# Properties predicted by machine learning for real and hypothetical materials (not first-principles results)

## monoclinic ordered CaSnAs0.5P1.5(100) in C2, No. 5
ML-r²SCAN+rVV10 results
surface formation energy: 0.71 J m-2

## monoclinic Ni7Si3(11-1) in C2/m, No. 12
ML-DFT (r2SCAN) results
surface formation energy: 2.08 J m-2

## monoclinic Ti3In10Ir2Se15S10(010) in C2/c, No. 15
ML-r²SCAN+rVV10 results
surface formation energy: 0.58 J m-2

## rhombohedral PrLaW2N6(0001) in R3, No. 146
ML-DFT (r2SCAN) results
surface formation energy: 1.42 J m-2